Estimated by a model fitted to DFT

Q: What does ML-estimated r2SCAN give for P_i migration in bixbyite indium oxide (3+ charge state)?
A: The migration barrier is 1.68 eV.

Task: estimate the ML-estimated r2SCAN result for Ti_i migration in rhombohedral yttrium oxyfluoride (2+ charge state).
Answer: migration barrier 1.8 eV

Task: estimate the estimated HSE06 result for H_i migration in zinc-blende boron arsenide (1+ charge state).
Answer: migration barrier 0.77 eV

Task: estimate the surrogate r2SCAN result for Pd_i migration in hexagonal lanthanum oxide (neutral charge state).
Answer: migration barrier 0.59 eV

Q: What does estimated r2SCAN give for Au migration by the vacancy mechanism in TiC (space group Fm-3m) (rock-salt, on Ti's site, paired with a vacancy of Ti)?
A: The migration barrier is 5.22 eV.

Task: estimate the ML-predicted HSE06 result for Zr_i migration in β-silicon nitride (4+ charge state).
Answer: migration barrier 0.81 eV

Task: estimate the ML-predicted r2SCAN result for Ni_i migration in bixbyite yttrium oxide (1+ charge state).
Answer: migration barrier 0.88 eV

Task: estimate the estimated HSE06 result for Cr_i migration in 3C-silicon carbide (3+ charge state).
Answer: migration barrier 3.2 eV

Q: What does ML-estimated r2SCAN give for diffusion of gold-site gallium via gold vacancies in fcc gold?
A: The migration barrier is 0.47 eV.

Q: What does surrogate HSE06 give for Fe migration by the interstitial mechanism in LaAlO3 (space group R-3c) (rhombohedral, charge +2)?
A: The migration barrier is 2.12 eV.

Task: estimate the estimated r2SCAN result for Ta migration by the interstitial mechanism in GaP (space group F-43m) (zinc-blende, charge +2).
Answer: migration barrier 1.68 eV

Q: What does ML-r2SCAN give for diffusion of carbon-site zinc via carbon vacancies in rock-salt tantalum carbide?
A: The migration barrier is 4.23 eV.

Q: What does ML-r2SCAN give for Al migration by the vacancy mechanism in NiSi (space group Pnma) (orthorhombic, on Si's site, paired with a vacancy of Si)?
A: The migration barrier is 1.61 eV.

Task: estimate the ML-estimated r2SCAN result for Si_i migration in diamond-cubic carbon (2+ charge state).
Answer: migration barrier 2.17 eV

Task: estimate the ML-predicted HSE06 result for Bi_i migration in orthorhombic yttrium fluoride (1+ charge state).
Answer: migration barrier 0.97 eV

Q: What does ML-predicted r2SCAN give for diffusion of oxygen-site nitrogen via oxygen vacancies in monoclinic zirconia (3+ charge state)?
A: The migration barrier is 1.81 eV.

Task: estimate the ML-estimated HSE06 result for Cl migration by the interstitial mechanism in Sc2O3 (space group Ia-3) (bixbyite, charge +3).
Answer: migration barrier 2.23 eV

Task: estimate the surrogate r2SCAN result for Ru_i migration in polar orthorhombic hafnium oxide (2+ charge state).
Answer: migration barrier 3.15 eV

Task: estimate the ML-predicted r2SCAN result for Au_i migration in zinc-blende indium phosphide (1- charge state).
Answer: migration barrier 0.71 eV

Q: What does ML-predicted r2SCAN give for I_i migration in θ-alumina (1+ charge state)?
A: The migration barrier is 0.44 eV.

Q: What does surrogate r2SCAN give for Al_i migration in zinc-blende ZnTe (1- charge state)?
A: The migration barrier is 0.99 eV.

Task: estimate the surrogate r2SCAN result for diffusion of nitrogen-site tellurium via nitrogen vacancies in orthorhombic disilicon dinitride oxide (neutral charge state).
Answer: migration barrier 4.49 eV

Task: estimate the surrogate HSE06 result for Fe_i migration in α-quartz silica (neutral charge state).
Answer: migration barrier 0.27 eV

Task: estimate the estimated HSE06 result for Fe_i migration in rutile tin dioxide (3+ charge state).
Answer: migration barrier 0.52 eV

Task: estimate the ML-estimated r2SCAN result for Cl_i migration in rock-salt magnesium oxide (1+ charge state).
Answer: migration barrier 1.43 eV

Task: estimate the ML-HSE06 result for N_i migration in β-gallium oxide (3- charge state).
Answer: migration barrier 1.47 eV

Q: What does ML-HSE06 give for interstitial vanadium diffusion in zinc-blende ZnS (3+ charge state)?
A: The migration barrier is 1.35 eV.

Task: estimate the ML-HSE06 result for Fe migration by the interstitial mechanism in SnO (space group P4/nmm) (tetragonal, charge +2).
Answer: migration barrier 0.64 eV

Task: estimate the ML-r2SCAN result for diffusion of oxygen-site phosphorus via oxygen vacancies in zircon-type hafnium silicate (3+ charge state).
Answer: migration barrier 2.37 eV

Q: What does surrogate r2SCAN give for Ru_i migration in anatase titanium dioxide (neutral charge state)?
A: The migration barrier is 1.3 eV.

Q: What does ML-predicted r2SCAN give for Br migration by the interstitial mechanism in BN (space group F-43m) (zinc-blende, charge +3)?
A: The migration barrier is 3.52 eV.

Task: estimate the estimated r2SCAN result for Na_i migration in rhombohedral lithium tantalate (1+ charge state).
Answer: migration barrier 1.71 eV